Surrogate-model predictions

compound & method & remark & interfacial work of separation [J/m2] \\
\hline
VIr₃(110) on a PdSb₂(110) substrate & ML-predicted r2SCAN+rVV10 & - & 4 \\
BaNbO₃(100) on a ThO₂(111) substrate & ML-predicted r2SCAN+rVV10 & this method failed a lab check: work of separation & 1.1 \\
Sn(100)/Zr-ended orthorhombic perovskite-type SrZrO₃(101) stack & ML-predicted r2SCAN+rVV10 & this method failed a lab check: a work of adhesion's change between two substrates & 0.7 \\
P6222 NbSi2(10-10) on Fm-3m Ni(100) & ML-predicted r2SCAN+rVV10 & - & 4.5 \\
YSF(0001) on a NaBr(100) substrate & ML-predicted r2SCAN+rVV10 & - & 0.5 \\
Fm-3m Co2FeAl(110) on Pm-3m HfRu(110) & ML-predicted r2SCAN+rVV10 & - & 4.5 \\
AlAs(111)A on a PrBr₃(101̄0) substrate & ML-predicted r2SCAN+rVV10 & - & 0.3 \\
Al(001)/α-MoB-type MoB(110) stack & ML-predicted r2SCAN+rVV10 & this method has passed no lab check, and failed one on pairs that react & 3 \\
V₅Si₃(100) on a Rh₂P(111) substrate & ML-predicted r2SCAN+rVV10 & - & 4.3 \\
Ni₃Se₂(101̄1) on a NdN(100) substrate & ML-predicted r2SCAN+rVV10 & this method failed a lab check: work of separation & 1.3 \\
Y(0001)/B-type pentoxide-type Ta₂O₅(111) stack & ML-predicted r2SCAN+rVV10 & this method failed a lab check: a work of adhesion's change between two substrates & 2.7 \\
Fm-3m TbAs(100) on Pm-3m HoTl(100) & ML-predicted r2SCAN+rVV10 & - & 2 \\
Ba₅Nb₄O₁₅(0001) on a Nb₂O₅(100) substrate & ML-predicted r2SCAN+rVV10 & - & 0.6 \\
TaNi₂(001) on a Cu₂ZnSnSe₄(001) substrate & ML-predicted r2SCAN+rVV10 & this method failed a lab check: work of separation & 2.7 \\
Pt₂Si(112) on a Co₂Si(101) substrate & ML-predicted r2SCAN+rVV10 & - & 3.6 \\
Pnma Cr3C2(001) on Cmcm HfGe2(010) & ML-predicted r2SCAN+rVV10 & - & 4 \\
hexagonal La(0001) on a Mo₃Al₂C(110) substrate & ML-predicted r2SCAN+rVV10 & - & 3.2 \\
Au(001)/N-ended antiperovskite-type Ti₃AlN(111) stack & ML-predicted r2SCAN+rVV10 & this method has passed no lab check, and failed one on pairs that react & 2.5 \\
CoB(110) on a PdCoO₂(011̄5) substrate & ML-predicted r2SCAN+rVV10 & - & 3.3 \\
Au(111)/spinel-type ZnGa₂O₄(001) stack & ML-predicted r2SCAN+rVV10 & this method failed a lab check: a work of adhesion's change between two substrates & 1 \\
SrMg(111) on an ε-GaSe(0001) substrate & ML-predicted r2SCAN+rVV10 & this method failed a lab check: work of separation & 0.6 \\
HfB₁₂(111) on a Ti₃AlC₂(0001) substrate & ML-predicted r2SCAN+rVV10 & - & 8.2 \\
TaSi₂(0001) on a SrPd₂(111) substrate & ML-predicted r2SCAN+rVV10 & - & 2.5 \\
PtSn₂(110) on a Sn(101) substrate & ML-predicted r2SCAN+rVV10 & - & 1.2 \\
LaRh₂(111) on an YB₂(101̄1) substrate & ML-predicted r2SCAN+rVV10 & - & 2.9 \\
TiGe₂(111) on an YSe(100) substrate & ML-predicted r2SCAN+rVV10 & - & 1.4 \\
NiB(010) on an AlP(110) substrate & ML-predicted r2SCAN+rVV10 & this method failed a lab check: work of separation & 1.5 \\
Be(0001)/fluorite-type PbF₂(111) stack & ML-predicted r2SCAN+rVV10 & this method failed a lab check: a work of adhesion's change between two substrates & 0.8 \\
LaPd₃(111) on a SrF₂(111) substrate & ML-predicted r2SCAN+rVV10 & this method failed a lab check: work of separation & 0.6 \\
Fm-3m ThP(100) on Fm-3m LaMg3(110) & ML-predicted r2SCAN+rVV10 & - & 1.5 \\
Hf₅Si₃(101̄0) on a TlI(001) substrate & ML-predicted r2SCAN+rVV10 & this method failed a lab check: work of separation & 1.4 \\
FeAl₆(100) on a hexagonal C(0001) substrate & ML-predicted r2SCAN+rVV10 & - & 0.3 \\